Estimates, from a fitted model

# ML-estimated refractive index; ML-estimated room-temperature thermal conductivity [W/(m K)]; ML-estimated Debye temperature θ_D [K]; ML-estimated Young's modulus E [gigapascals]; ML-estimated bulk modulus [GPa]
CrGd₂IrO₁₀Zn₂ = 2.19 2.6 357 122 135
MnNiO₆Te = 2.47 6.4 534 221 178
BNdO₅Si = 1.79 3.4 571 191 151
CuHInO₅Si (space group #14) = 1.83 4.1 475 140 116
Ca₀.₂₈Cd₀.₀₇Sr₀.₃₃Ba₀.₃₂F₂ = 1.46 1.5 340 78 64
Ba₃YbHoS₆ (barium ytterbium holmium sulfide) (space group #167) = 2.27 1.0 240 76 55
AlH₁₂O₁₂ScSr₃ = 1.64 1.3 423 63 48.2
Ir₂Na₈O₁₃P₂ = 1.72 2.3 379 82 68
CuHo₂O₄ (copper holmium oxide) = 2.33 6.1 377 183 149
Ca₂SrAlF₉ (calcium strontium aluminum fluoride) = 1.41 1.9 423 83 70
Cs₀.₉₄Na₀.₀₆FeSe₂O₈ = 1.79 2.2 279 50.1 32.5
Ba₃La₂O₁₆P₄ = 1.72 2.2 408 105 84
BIn₃N₆Se₂Ta₂ = 2.81 3.7 286 110 93
Cl₂H₄MgO₄Pb₂ = 1.90 1.0 233 41.5 32.9
Ca₆ZrO₈ (calcium zirconium oxide) (space group #225) = 1.85 4.7 584 179 108
Rb6AsS5Br = 1.81 0.55 158 18.7 16.8
Cl₂H₂O₇Sr = 1.56 1.2 298 35.2 31.0
CuBr₁.₆Cl₀.₄ = 2.56 1.5 143 19.2 13.5
FeNaO₈Te₂ = 2.00 3.8 429 136 95
Ta₀.₁Y₀.₉OF = 1.78 3.3 456 169 137
Sr₂LiReO₆ (strontium lithium rhenium oxide) = 2.23 2.3 365 121 102
C₂HoO₆Rb = 1.64 1.6 335 64 53
In₁.₇₂As₀.₂₆S₂.₉Se₀.₁ = 2.67 1.0 236 51 42.3
Ca0.0592Zn0.9268Te0.755Sb0.259 = 3.09 1.9 221 56 48.3